PrCo3Cr4O12 [Im-3, #204] by ML-r2SCAN+U => hole mass 5 m_e
film of HfGa3 on H-terminated diamond(111) by ML-r2SCAN with HSE06 band edges (remark: this method failed a lab check) => electron barrier 4.9 eV
1L arsenene/Pt(110) interface by ML-r2SCAN+rVV10 => unrelaxed work of separation 2.7 J/m²
junction between YAl0.25In0.75O3 and K0.5Na0.5NbO3 on SrHfO3(001) by an ML model of a dielectric-dependent hybrid + SOC (remark: this method failed a lab check) => electron barrier from the first layer into the second -2.0 eV